Estimated by a model fitted to DFT

## SrMg(110) grown on iron(100)
ML-predicted r2SCAN+rVV10 results
work of separation: 2.02 J/m²

## cobalt distannide (110) grown on niobium carbide (100)
ML-predicted r2SCAN+rVV10 results
work of separation: 1.14 J/m²

## YbIn(111) grown on Ti3O(0001)
ML-predicted r2SCAN+rVV10 results
work of separation: 2.86 J/m²

## vanadium aluminum carbide (0001) grown on lead sulfide (111)
ML-predicted r2SCAN+rVV10 results
remark: this method failed a lab check: work of separation
work of separation: 1.97 J/m²